Neural-network predictions for real and hypothetical materials (not simulated directly).

With ML-HSE, we obtain for Sc3Cr4Ga4Te14 (space group P3) a predicted electronic band gap of 0.00 eV.
With ML-r2SCAN+rVV10, we obtain for a-Y2O3-HfO2 (molar ratio 50.4:49.6) (remark: a learned potential made the glass) a dens. of 6.61 g/cm3.
With ML-r2SCAN+rVV10 with HSE06 band edges, we obtain for Li on Sr's site in SrAu2SnSe4 (space group I222) (in the growth that favours it most) (remark: further charges may be stable) a defect formation energy at mid-gap of -0.07 eV.
With ML-r2SCAN+rVV10, we obtain for a-Bi2O3-Y2O3 (molar ratio 60:40) (remark: a learned potential made the glass) a Young's modulus of 57 GPa.
With ML-r²SCAN, we obtain for the (010) surface of Hf2Pd4Rh9 (space group Cmmm) an adsorption energy E_ads of H at the r2SCAN level of -0.53 eV.
With ML-r²SCAN, we obtain for the (001) facet of monoclinic Y2Br3 (space group #12) a specific surface energy of 0.10 J/m2.
Calculations on a dilute Sn solute in Ir (space group Fm-3m) with ML-r²SCAN yield an enthalpy of solution from the pure element of 0.57 eV.
Calculations on rhombohedral SrTi(BO3)2 (space group #148) with ML-r2SCANh yield an ε(0) of 14.3.
Calculations on a-Te48Ge19Se16Si9Ga8 with an ML model of a learned potential yield a dens. of 4.79 g/cm3.
Calculations on a-Si0.64Al0.26B0.1O1.51N0.21 with ML-r2SCAN+rVV10 (remark: a learned potential made the glass) yield a Young's modulus of 88 GPa.
With ML-r²SCAN, we obtain for LiY2AgTe4 (space group P2/m) an electronic part of the relative permittivity (ε_el) of 8.6.
With ML-DD-RSH-CAM, we obtain for Bi on Pb's site in NaPbB5O9 (space group P21/c) (remark: further charges may be stable) an acceptor ionization energy (0/−) of 6.02 eV.